# Approximate values from a learned model for known or invented materials (not calculations)

TlGeSe3 (space group P1) was studied in ML-DFT-r2SCAN, where its electronic permittivity by r2SCAN equals 7.66.

Within ML-HSEsol, BaSn4O5 (space group P4/n) (remark: without LO-TO splitting) is found to have a highest zone-center phonon of 639 cm-1.

Within ML-DFT-r2SCAN, the Sm5Sc5Bi3As4(112) surface (space group P4/mmm) is found to have a surface energy of 0.95 J/m2.

CaPtF6 (01-12)/GaP (110) was studied in ML-r2SCAN+rVV10 with HSE06 band edges, where its valence offset (film less substrate) equals -3.50 eV.